monoclinic RbHBrF (space group Cm); ML-r2SCAN+rVV10 shifted to the HSE06 gap; birefringence Δn at long wavelengths 0.103
tetragonal La₂Ga₃SnGe₄ (space group P4̄m2); ML-DFT-r2SCAN; total DOS at the Fermi energy calculated with SOC 0.413 per eV per atom
Nd5Mo2O12 (space group P1); ML-DFT-HSE06; refractive index 2.12
orthorhombic silver monofluoride (space group Pbcm); ML-r2SCAN and r2SCAN+rVV10; refractive index 2.10